{"formula": "B solute in W at 800 K", "xc": "ML-r2SCAN meta-GGA", "grain-boundary segregation free energy ΔG_seg [eV]": -3.4}
{"formula": "Zr in Ta at 450 K", "xc": "ML-r2SCAN meta-GGA", "grain-boundary segregation free energy ΔG_seg [eV]": -0.5}
{"formula": "V in Ir at 500 K", "xc": "ML-r2SCAN meta-GGA", "grain-boundary segregation free energy ΔG_seg [eV]": -0.1}
{"formula": "K solute in Pd at 800 K", "xc": "ML-r2SCAN meta-GGA", "grain-boundary segregation free energy ΔG_seg [eV]": -0.9}
{"formula": "C solute in Rh at 750 K", "xc": "ML-r2SCAN meta-GGA", "grain-boundary segregation free energy ΔG_seg [eV]": -0.7}
{"formula": "zirconium in hexagonal close-packed cobalt at 750 K", "xc": "ML-r2SCAN meta-GGA", "grain-boundary segregation free energy ΔG_seg [eV]": -0.9}
{"formula": "Ba in Cu at 700 K", "xc": "ML-r2SCAN meta-GGA", "grain-boundary segregation free energy ΔG_seg [eV]": -2.3}
{"formula": "O solute in Pd at 800 K", "xc": "ML-r2SCAN meta-GGA", "grain-boundary segregation free energy ΔG_seg [eV]": -0.5}
{"formula": "O solute in Ta at 600 K", "xc": "ML-r2SCAN meta-GGA", "grain-boundary segregation free energy ΔG_seg [eV]": -1.4}
{"formula": "Fe solute in Mo at 700 K", "xc": "ML-r2SCAN meta-GGA", "grain-boundary segregation free energy ΔG_seg [eV]": -0.6}
{"formula": "N solute in Ta at 700 K", "xc": "ML-r2SCAN meta-GGA", "grain-boundary segregation free energy ΔG_seg [eV]": -1.3}
{"formula": "Os solute in Au at 800 K", "xc": "ML-r2SCAN meta-GGA", "grain-boundary segregation free energy ΔG_seg [eV]": -0.1}
{"formula": "Y solute in Ni at 700 K", "xc": "ML-r2SCAN meta-GGA", "grain-boundary segregation free energy ΔG_seg [eV]": -1.7}
{"formula": "As in Cu at 700 K", "xc": "ML-r2SCAN meta-GGA", "grain-boundary segregation free energy ΔG_seg [eV]": -0.6}
{"formula": "Zn solute in Co at 650 K", "xc": "ML-r2SCAN meta-GGA", "grain-boundary segregation free energy ΔG_seg [eV]": -0.2}
{"formula": "Fe solute in Cu at 650 K", "xc": "ML-r2SCAN meta-GGA", "grain-boundary segregation free energy ΔG_seg [eV]": -0.1}
{"formula": "Cl in Co at 550 K", "xc": "ML-r2SCAN meta-GGA", "grain-boundary segregation free energy ΔG_seg [eV]": -1.3}
{"formula": "Mn solute in Co at 650 K", "xc": "ML-r2SCAN meta-GGA", "grain-boundary segregation free energy ΔG_seg [eV]": -0.3}
{"formula": "Hg in hcp Co at 850 K", "xc": "ML-r2SCAN meta-GGA", "grain-boundary segregation free energy ΔG_seg [eV]": -0.6}
{"formula": "Cr in Ni at 500 K", "xc": "ML-r2SCAN meta-GGA", "grain-boundary segregation free energy ΔG_seg [eV]": -0.2}
{"formula": "Nb solute in W at 600 K", "xc": "ML-r2SCAN meta-GGA", "grain-boundary segregation free energy ΔG_seg [eV]": -0.3}
{"formula": "Co solute in Ti at 800 K", "xc": "ML-r2SCAN meta-GGA", "grain-boundary segregation free energy ΔG_seg [eV]": -0.7}
{"formula": "Pb solute in Ru at 700 K", "xc": "ML-r2SCAN meta-GGA", "grain-boundary segregation free energy ΔG_seg [eV]": -1.0}
{"formula": "Br solute in Ir at 500 K", "xc": "ML-r2SCAN meta-GGA", "grain-boundary segregation free energy ΔG_seg [eV]": -1.8}